These calculated values have been blurred a little, so none is exact.

Applied to orthorhombic Si2N2O (100) on an orthorhombic LaFeO3 (110) substrate, approximate r2SCAN+rVV10 with HSE06 band edges gives the ΔEv (Si2N2O relative to LaFeO3) as about -0.34 eV.
The approximate r²SCAN data give the lowest calculated energy vs. the NN pair (charge +1, separation 4.77 Å) for a selenium–fluorine defect pair (Se_S–F_S) in 2H-MoS2 (P6_3/mmc, No. 194) as -0.15 eV.
Applied to P in place of Ge or Si at the interface of Ge on Si(110) (1.59×10¹⁴ per cm²), approximate HSE06 gives the segregation energy relative to bulk germanium as 0.03 eV.
With approximate r²SCAN, the energy barrier for migration along [0 0 1] for diffusion of titanium-site tantalum via titanium vacancies in rutile TiO2 (q=-3) is about 1.63 eV.
For the upper bound to the energy barrier for migration in three dimensions of interstitial chromium diffusion in α-quartz GeO2 (q=+3, unpaired electrons: 3), approximate r²SCAN yields about 1.76 eV.
